Machine-learning estimates, not calculations

According to estimated r2SCAN+rVV10, BaZnF4(010) with a Sr2SnS4(010) overlayer has a separation work of 0.58 J/m^2. At the estimated r2SCAN+rVV10 level, ZnSiAs2(100) with a Si(100) overlayer shows a separation work of 1.68 J/m^2. According to estimated r2SCAN+rVV10, NbTe4(100) with a hexagonal Co(0001) overlayer has a separation work of 1.44 J/m^2. According to estimated r2SCAN+rVV10, NaRhO2(0001) with a Mg2PN3(100) overlayer has a separation work of 1.01 J/m^2. At the estimated r2SCAN+rVV10 level, I-42d ZnSiAs2(110) on F-43m ScPtSb(110) shows a separation work of 1.41 J/m^2. At the estimated r2SCAN+rVV10 level, Pnma IrGe(101) on Im-3m Nb(110) shows a separation work of 4.49 J/m^2. According to estimated r2SCAN+rVV10, V3B4(001) with a ZrSi2(021) overlayer has a separation work of 4.19 J/m^2. According to estimated r2SCAN+rVV10, V(110) on MgTiO3(0001) (ilmenite structure) (remark: this method failed a lab check: a work of adhesion's change between two substrates) has an ideal work of separation (W_sep) of 2.13 J/m^2. According to estimated r2SCAN+rVV10, PtCoO2(0001) with a MgB2(10-11) overlayer has a separation work of 5.19 J/m^2. According to estimated r2SCAN+rVV10, cubic CdSe(100) with a K2PtS2(011) overlayer has a separation work of 0.69 J/m^2. At the estimated r2SCAN+rVV10 level, AgCuS(001) with a GaAs(111)B overlayer shows a separation work of 1.93 J/m^2. According to estimated r2SCAN+rVV10, AlB2-type YSi2(11-20) with a Fe3Al2Si4(001) overlayer has a separation work of 2.62 J/m^2. According to estimated r2SCAN+rVV10, MgIn2S4(100) with a CaGeN2(001) overlayer has a separation work of 1.89 J/m^2. According to estimated r2SCAN+rVV10, Bi2Te2Se(0001) with a Pd(111) overlayer (remark: this method failed a lab check: work of separation) has a separation work of 1.57 J/m^2. At the estimated r2SCAN+rVV10 level, Fm-3m Rh2P(100) on P21212 Pd7Se4(010) shows a separation work of 2.73 J/m^2. At the estimated r2SCAN+rVV10 level, a film of Ce(111) on Si2N2O(110) (remark: this method failed its lab check) shows an ideal work of separation (W_sep) of 2.62 J/m^2. According to estimated r2SCAN+rVV10, InGaO3(0001) with a Nb21S8(100) overlayer (remark: this method failed a lab check: work of separation) has a separation work of 2.66 J/m^2. According to estimated r2SCAN+rVV10, NbSe2(0001) with a Ti5Si3(10-10) overlayer has a separation work of 2.83 J/m^2. According to estimated r2SCAN+rVV10, KCl(110) with an YCo5(0001) overlayer (remark: this method failed a lab check: work of separation) has a separation work of 0.64 J/m^2. At the estimated r2SCAN+rVV10 level, cubic ZrO2(110) with a tetragonal HfO2(001) overlayer shows a separation work of 2.37 J/m^2. At the estimated r2SCAN+rVV10 level, HfMo2(111) with a Nb4AlC3(0001) overlayer shows a separation work of 5.71 J/m^2. At the estimated r2SCAN+rVV10 level, a film of Fe(110) on Bi2O3(−101) (remark: this method failed a lab check: a work of adhesion's change between two substrates) shows an ideal work of separation (W_sep) of 1.72 J/m^2. At the estimated r2SCAN+rVV10 level, a film of Tl(0001) on WSi2(001) (remark: this method has passed no lab check, and failed one on pairs that react) shows an ideal work of separation (W_sep) of 1.52 J/m^2. At the estimated r2SCAN+rVV10 level, Be(0001) with an AcH2(110) overlayer shows a separation work of 1.63 J/m^2.